A fitted model's guesses for real and hypothetical materials:

Task: estimate the ML-r2SCAN+rVV10 result for amorphous Ga66Se17Zn17 oxide (remark: a learned potential made the glass).
Answer: formation energy per atom (E$_{form}$) -1.86 eV per atom

Task: estimate the ML-r2SCAN+rVV10 result for aluminum-nitrogen glass (82 at.% Al and 18 at.% N, 2.555 g/cc) (remark: a learned potential made the glass).
Answer: formation energy per atom (E$_{form}$) -0.24 eV per atom

Task: estimate the ML-r2SCAN+rVV10 result for In$_{20.8}$Hf$_{12.4}$Mg$_{3.1}$Ba$_{2.3}$O$_{61.4}$ glass (remark: a learned potential made the glass).
Answer: formation energy per atom (E$_{form}$) -2.62 eV per atom

Task: estimate the ML-r2SCAN+rVV10 result for zirconium-germanium-tellurium-sulfur glass (25 at.% Zr, 17 at.% Ge, 32 at.% Te and 26 at.% S) (remark: a learned potential made the glass).
Answer: formation energy per atom (E$_{form}$) -0.65 eV per atom

Q: What does ML-r2SCAN+rVV10 give for Ti$_{13.3}$Hf$_{11.1}$La$_{7.9}$Ca$_{3.6}$O$_{64.2}$ glass (remark: a learned potential made the glass)?
A: The formation energy per atom (E$_{form}$) is -3.59 eV per atom.

Task: estimate the ML-r2SCAN+rVV10 result for In$_{32.7}$Al$_{3.5}$Sn$_{3.1}$O$_{60.6}$ glass (remark: a learned potential made the glass).
Answer: formation energy per atom (E$_{form}$) -1.90 eV per atom

Task: estimate the ML-r2SCAN+rVV10 result for Zn$_{36.7}$Zr$_{7.3}$Ga$_{1.8}$O$_{54.1}$ glass (remark: a learned potential made the glass).
Answer: formation energy per atom (E$_{form}$) -2.01 eV per atom

Q: What does ML-r2SCAN+rVV10 give for germanium-antimony-tellurium-selenium glass (7 at.% Ge, 21 at.% Sb, 61 at.% Te and 11 at.% Se) (remark: a learned potential made the glass)?
A: The formation energy per atom (E$_{form}$) is 0.01 eV per atom.